ML estimates (not first-principles results):

compound & symmetry & functional & predicted energy band gap [eV] \\
\hline
CoN$_2$ & Cmcm & ML-HSE06 & 0.0 \\
Br$_2$Cs$_2$H$_4$Hf & Imm2 & ML-HSE06 & 3.6 \\
Ba8Bi3AsSe2 & P21/m & ML-HSE06 & 1.0 \\
O$_5$TeY$_2$ & C2/c & ML-HSE06 & 3.9 \\
Ba4Ce3UI24 & Cc & ML-HSE06 & 1.8 \\
Cu$_2$GaMnSe$_4$ & I$\bar{4}$ & ML-HSE06 & 0.0 \\
Sr2HfSi2O8 & R-3m & ML-HSE06 & 6.1 \\
Cs4Tl2InBiSe6 & I-4 & ML-HSE06 & 2.2 \\
Ga$_6$Ge$_3$Mg$_3$Se$_4$Te$_{12}$ & P$\bar{1}$ & ML-HSE06 & 1.5 \\
Bi$_2$Mn$_9$O$_3$Sn$_6$ & R3 & ML-HSE06 & 0.0 \\
MgO$_4$PtZn$_2$ & I$\bar{4}$2m & ML-HSE06 & 1.8 \\
Bi$_6$Cr$_2$Ge$_2$N$_2$O$_{13}$ & P1 & ML-HSE06 & 2.5 \\
AtCd$_2$HgIO$_3$ & C2/m & ML-G0W0 with spin-orbit coupling & 1.6 \\
As$_8$Ga$_6$Mg$_3$ & P3m1 & ML-HSE06+D3 & 0.8 \\
In$_2$Mg$_2$O$_5$ & Cmcm & ML-HSE06 & 3.4 \\
Mg2W3O8 & Cm & ML-HSE06 & 2.4 \\
As$_4$S$_{15}$Sr$_9$ & R3m & ML-HSE06 & 2.9 \\
Nb$_9$O$_{24}$SnV$_2$Y$_3$ & R3m & ML-GW (G₀W₀@r2SCAN) & 1.1 \\
KPb$_4$Se$_5$ & C2/m & ML-HSE06 & 0.0 \\
Co3Nb2S8 & Pbam & ML-HSE06 & 0.1 \\
InO$_3$Sc & Cmcm & ML-HSE06 & 3.8 \\
AlKLaNbO$_6$ & F$\bar{4}$3m & ML-G0W0 with spin-orbit coupling & 5.0 \\
Rb2Rh2US6 & C2/m & ML-HSE06 & 2.0 \\
Cs2HfO3 & Pm & ML-HSE06 & 5.0 \\